I4/mmm In(101) on Pm-3m Ca3PN(100), fit 3 was studied in ML-r2SCAN+rVV10 with HSE06 band edges (remark: this method failed a lab check), where its Schottky barrier Φn equals 1.10 eV.